TlLaO3 (No. 2); ML-DFT (r2SCAN); high-frequency dielectric constant ε∞: 5.04
PtSeO3(100) (No. 11), from the bulk band edges; ML-hybrid DFT (HSE06); valence band maximum below the vacuum level: 5.99 eV
Ta3Mn on amorphous HfSiO4 with 7 O/nm² between them; ML-DFT (r2SCAN) (remark: a learned potential made the glass); rigid work of separation: 1.65 J/m2
ML MoSSe (S side down) contacted by Ir(110); ML-r2SCAN+rVV10; unrelaxed W_sep: 1.93 J/m2
ScIr/O-terminated diamond(111); ML-r2SCAN with HSE06 band edges (remark: this method failed a lab check); n-type barrier height: 4.28 eV
CaAl2O4 (No. 63), Co substituting for Al; ML-r2SCAN with HSE06 band edges (remark: further charges may be stable); acceptor ionization energy (-/0): 2.95 eV
ω-Hf, dilute Ag dopant; ML-DFT (r2SCAN); ΔH_sol (elemental solute reference): 0.46 eV
AgMnAsO4 (No. 62); ML-r2SCAN+U; effective hole mass: 5.4 m_e
HfNi5P (No. 187); ML-DFT (r2SCAN); bulk elastic modulus: 208 GPa
film of Na(110) on TiO2-terminated cubic perovskite-type BaTiO3(001); ML-r2SCAN+rVV10 with HSE06 band edges; n-type barrier height: -0.29 eV
ordered LaGe1.5Si0.5 (No. 44); ML-hybrid DFT (HSE06); predicted Eg: 0.00 eV
ordered Rb0.5Na0.5B6H6 (No. 130); ML-DFT (r2SCAN); effective hole mass: 8.2 m_e
NaCsCaBr4 (I4/mmm); ML-r2SCAN+rVV10; effective mass of electrons: 0.39 m_e
P63/mmc Ru(0001) on I4/mmm Sr3Ti2O7(001); ML-r2SCAN+rVV10 (remark: this method failed a lab check); work per unit area to separate the interface into two free surfaces: 1.04 J/m2
Sc2Ti5B8C3(0001) (No. 156); ML-DFT (r2SCAN); E_surf: 3.19 J/m2
Cd0.5625Hg0.4375S/In0.125Al0.875As0.6875Sb0.3125 heterostructure (substrate: InP(001)); ML-HSE06 + spin-orbit coupling (remark: this method failed a lab check); valence band offset ΔEv (positive if lower in the second layer): -0.97 eV
ZnSnP2 (No. 122), O substituting for Sn; ML-hybrid DFT (HSE06) (remark: further charges may be stable); acceptor ionization energy (-/0): 1.34 eV
Mg2Y/ZnS(001); ML-DFT (r2SCAN); energy per unit interface area: -1.75 J/m2
Ge/Al0.8125Ga0.1875As0.875P0.125 heterostructure (substrate: Si0.75Ge0.25(001)); ML-HSE06 + spin-orbit coupling (remark: this method failed a lab check); valence band offset ΔEv (positive if lower in the second layer): 1.18 eV
film of Pt(001) on Al-terminated aluminium diboride-type AlB2(0001); ML-r2SCAN+rVV10 (remark: this method failed a lab check); reversible work per unit area to separate the interface into two free surfaces: 4.96 J/m2
NbMnGe on Si(001), with segregated Y; ML-DFT (r2SCAN); energy per unit interface area: 1.02 J/m2
Ca2Pt4Ga3As (No. 115); ML-DFT (r2SCAN); bare plasma frequency ωpl: 4.05 eV
Al0.0625Ga0.9375P/Al0.3125Ga0.6875P on In0.0625Al0.9375P(110); ML-HSE06 + spin-orbit coupling (remark: this method failed a lab check); valence band offset ΔEv (positive if lower in the second layer): 0.16 eV
Pt3Si/GaSb(001); ML-DFT (r2SCAN); energy per unit interface area: 0.08 J/m2
non-crystalline In–Ga–Zn–O (25.7 at.% In, 8.3 at.% Ga, 7.5 at.% Zn and 58.5 at.% O); ML-DFT (r2SCAN) (remark: a learned potential made the glass); total dielectric constant (electronic + ionic): 14.9
Ba4MgBeSb2P2 (P1), Be migration by the vacancy mechanism, charge: 2, path: the easiest; ML-HSE06 on a learned potential's paths; migration barrier Em: 1.58 eV
MnHgO3 (No. 2), Mn vacancy diffusion, ion charge: 2, path: the easiest; ML-r2SCAN+U on a learned potential's paths; migration barrier Em: 2.11 eV
In0.3125Al0.25Ga0.4375As/GaAs heterostructure (substrate: Hg0.5Cd0.5S(110)); ML-HSE06 + spin-orbit coupling (remark: this method failed a lab check); valence band offset ΔEv (positive if lower in the second layer): -0.21 eV
MgRuSb (No. 129); ML-r2SCAN+rVV10; shear modulus of elasticity: 45.3 GPa
Zr5Te4 (I4/m), (100) surface; ML-DFT (r2SCAN); E_vac − EF: 3.51 eV
non-crystalline Ti–Al–O (21.1 at.% Ti, 14.7 at.% Al and 64.2 at.% O); ML-r2SCAN with HSE06's shift (remark: a learned potential made the glass; this method failed a lab check); predicted E_Tauc: 4.14 eV
Nb3V on amorphous SiO2; ML-DFT (r2SCAN) (remark: a learned potential made the glass; this method failed a lab check); metal gate effective work function: 3.92 eV